Machine-learning estimates, not calculations

| formula | functional | remark | work of separation [J/m^2] |
|---|---|---|---|
| I4/mmm Pt2Si(100) grown on Pm-3m ScRh3(100) | ML-estimated r2SCAN+rVV10 | - | 3.8 |
| Fm-3m Co2FeAl(100) grown on Im-3m W(110) | ML-estimated r2SCAN+rVV10 | - | 5.2 |
| I4/mmm ZrAl3(001) grown on Fm-3m LiCl(100) | ML-estimated r2SCAN+rVV10 | this method failed a lab check: work of separation | 0.3 |
| P4/mmm NbRu(110) grown on P42/nmc HgI2(001) | ML-estimated r2SCAN+rVV10 | this method failed a lab check: work of separation | 1.7 |
| P-3m1 Sb2Te(0001) grown on R-3 BiI3(0001) | ML-estimated r2SCAN+rVV10 | this method failed a lab check: work of separation | 0.3 |
| Fd-3m MgCu2(111) grown on Fm-3m Ag(100) | ML-estimated r2SCAN+rVV10 | - | 2.4 |
| I4/mcm W5Si3(100) on P4/mbm YB4(001) | ML-estimated r2SCAN+rVV10 | - | 3.4 |
| P63/mmc WSe2(0001) grown on P-3c1 Mg4Ta2O9(0001) | ML-estimated r2SCAN+rVV10 | - | 0.4 |
| C2/c GdNbO4(010) grown on I222 Ag2BaSnSe4(001) | ML-estimated r2SCAN+rVV10 | - | 0.5 |
| Pm-3n Nb3Sn(111) on P-3m1 NiTe2(0001) | ML-estimated r2SCAN+rVV10 | - | 2.5 |
| P6222 NbGe2(10-10) grown on F-43m BAs(110) | ML-estimated r2SCAN+rVV10 | this method failed a lab check: work of separation | 2.5 |
| Pm-3m YB6(110) grown on I-42m Cu2ZnSiTe4(110) | ML-estimated r2SCAN+rVV10 | this method failed a lab check: work of separation | 1.4 |